Estimates, from a fitted model

ML-estimated band gap E_g [eV]:
LaK<sub>0.04</sub>Cl<sub>0.96</sub>O: 5.7
Gd<sub>2</sub>Te<sub>2.9</sub>Se<sub>0.1</sub>: 0.77
Cd0.6Ga0.4Sb0.8Te0.2: 0.56
ScGeN<sub>2</sub>: 2.3
TaRbB<sub>2</sub>O<sub>6</sub>: 4.5
FeSb<sub>2</sub>Se<sub>4</sub>: 0.48
AuGaBr<sub>6</sub> (P2<sub>1</sub>/c, no. 14): 2.0
Rb<sub>2.1</sub>Nd<sub>1.9</sub>Sb<sub>3</sub>: 0.68
CsTaS2: 1.2
FeC<sub>2</sub>S<sub>2</sub>O<sub>2</sub>: 2.8
Li<sub>2</sub>GePbSe<sub>0.03</sub>S<sub>3.97</sub>: 2.4
Na<sub>2</sub>As<sub>2</sub>S<sub>6</sub>: 2.4
SnCu<sub>2</sub>BeS<sub>4</sub>: 1.7
CdLi<sub>4</sub>Br<sub>6</sub>: 5.1
Rb<sub>0.04</sub>Cs<sub>0.96</sub>H<sub>3</sub>Se<sub>2</sub>O<sub>6</sub>: 4.8
Hg<sub>3</sub>Se<sub>2</sub>Au: 1.1
Ba<sub>4</sub>SiBr<sub>4</sub>O<sub>4</sub>: 5.2
Al0.85Au0.15Cl3 (C2/m): 3.0
Si<sub>0.92</sub>Bi<sub>0.08</sub>S (Pnma, no. 62): 1.7
CuTbSrSe<sub>3</sub>: 2.0
W0.9Te0.1O3: 2.8
TbBrSe (P4/nmm): 2.7
CsYb<sub>0.1</sub>Y<sub>0.9</sub>CdSe<sub>3</sub>: 2.5
In1.7Bi0.3O3: 3.2